Zn9Ir2Sr in P-6m2, #187
functional: ML-r²SCAN
plasma frequency: 4.34 eV

F-43m GaP(110)/R-3 La4Ti3O12(0001) interface
functional: ML-r2SCAN+rVV10
remark: this method failed a lab check
work of separation: 0.84 J/m²

β-Al0.5Ga1.5O3/β-Al0.25In0.25Ga1.5O3 on β-Al1.25In0.25Ga0.5O3(001)
functional: an ML model of a dielectric-dependent hybrid + SOC
remark: this method failed a lab check
hole barrier from the first layer into the second: -0.02 eV

P6_3/mmc V2AlC(0001)/I-42m Cu2ZnSiTe4(001)
functional: ML-r2SCAN+rVV10 with HSE06 band edges
remark: this method failed a lab check
electron barrier: 0.63 eV

AlPdCa in Pnma, #62
functional: ML-r²SCAN
bulk modulus: 75 GPa

amorphous SiO2/HfO2 with a mixed-oxide dipole layer (75% V, 25% P)
functional: ML-r²SCAN
remark: a learned potential made the glass; this method failed a lab check; the HfO2 is largely crystalline
threshold shift: -0.303 V

Al9Rh2Y in I4_1/amd, #141, (0 0 1) surface
functional: ML-r²SCAN
work function: 4.10 eV

Hg3CdMg8Se8S4 in Cc, #9, (3 3 -1) surface
functional: an ML model of the study of adsorption in HSE06 (starting from r2SCAN+rVV10's structures)
adsorption energy of CO by HSE06: -0.45 eV

SrCrAmO4 in I4mm
functional: ML-r2SCAN+U
formation energy: -2.98 eV per atom

B1 aluminum nitride, substitutional magnesium on the aluminum site (Mg(Al))
functional: ML-DD-RSH-CAM
remark: further charges may be stable
transition level above valence band (0/-1): 0.30 eV

Pb6Co9GaIn2 in P6/mmm, #191
functional: ML-r²SCAN
formation energy: 0.21 eV per atom

Ti4Rb2O11 in C2/m, #12, (0 0 1) surface
functional: an ML model of the study of adsorption in HSE06 (starting from r2SCAN's structures)
adsorption energy of H by HSE06: -0.73 eV

monolayer MoTe2 on TaSe2
functional: ML-r2SCAN+rVV10
unrelaxed work of separation: 0.34 J/m²

Ru7CrCa12O32 in P1, #1
functional: ML-r²SCAN
shear modulus: 62 GPa

Al0.5625Ga0.4375As/In0.125Ga0.875As0.4375P0.5625 interface grown on GaAs0.375P0.625(110)
functional: ML-HSE06 + SOC
remark: this method failed a lab check
hole barrier from the first layer into the second: -0.01 eV

AlAs0.25Sb0.75/InAs interface grown on GaAs(001)
functional: ML-HSE06 + SOC
remark: this method failed a lab check
electron barrier from the first layer into the second: -0.60 eV

Ag3MgCsF8 in Cmmm, #65
functional: ML-r²SCAN
predicted band gap: 0.00 eV

B3 zinc oxide, substitutional lithium on the zinc site (Li(Zn))
functional: ML-HSE
remark: further charges may be stable
transition level above valence band (0/-1): 0.11 eV

amorphous W67Si20La13 oxide
functional: ML-r2SCAN+rVV10
remark: a learned potential made the glass
Young's modulus: 39.2 GPa

Ag8TiK4Te6Se2 in P-1, #2
functional: ML-r²SCAN
predicted band gap: 0.91 eV

CsBaGeTaO6 in P3m1, #156
functional: ML-r²SCAN
remark: without LO-TO splitting
highest zone-center phonon frequency: 825 cm⁻¹

CaHg2Ge3 in Cmcm, (150) surface
functional: ML-r²SCAN
surface energy: 0.43 J/m²

amorphous Si0.82Ga0.09W0.09O2.04
functional: ML-r2SCAN+rVV10
remark: a learned potential made the glass
density: 2.79 g/cm³

amorphous W0.65P0.21Si0.14
functional: ML-r²SCAN
remark: a learned potential made the glass
density: 14.36 g/cm³

amorphous Ta0.78Pb0.22O2.17
functional: ML-r2SCAN+rVV10
remark: a learned potential made the glass
formation energy: -2.80 eV/atom

Ir(111)/YPO4(100)
functional: ML-r2SCAN+rVV10
remark: this method failed a lab check
work of separation: 0.84 J/m²

YMn2Fe5SiC2 in P1
functional: ML-r2SCAN+rVV10
shear modulus: 83 GPa

C2/m CoGe(100)/Pnma YFeO3(001)
functional: ML-r2SCAN+rVV10 with HSE06 band edges
remark: this method failed a lab check
electron barrier: 1.14 eV

iron phosphate in C2/m, #12
functional: ML-r2SCAN+U
remark: without LO-TO splitting
highest zone-center phonon frequency: 1159 cm⁻¹

TaIr2AlSb2 in I-42d, (101) surface
functional: ML-r2SCAN+rVV10
surface energy: 1.89 J/m²

Ga8V8Ta7Mg in Cmm2, #35, (2 4 1) surface
functional: ML-r²SCAN
surface energy: 2.22 J/m²

VPt on a Cd2SeTe(110) substrate
functional: ML-r2SCAN with HSE06 band edges
remark: this method failed a lab check
electron barrier: -0.17 eV